Estimates, from a fitted model

For each compound: ML-estimated low-frequency dielectric constant; ML-estimated melting point [K]; ML-estimated high-frequency dielectric constant; ML-estimated volume per atom V₀ [Å³ per atom]
Sr2CoIr2O7 = 14, 1629, 7.6, 12.40
Te₂SeO₆ = 20, 873, 4.81, 14.86
NaLi₂Ga₂N₃ = 13, 1368, 4.46, 10.88
Fe0.04V1.96O3 = 17, 2044, 6.7, 9.98
Ca₄LiAuO₆ = 13, 1888, 3.98, 12.86
PbTi₀.₃Hf₀.₇O₃ = 170, 1565, 5.6, 13.75
Cd₂ZnTeO₆ = 14, 1518, 4.02, 12.05
Tb₂H₁₆Se₃O₂₀ = 6.4, 637, 2.56, 10.63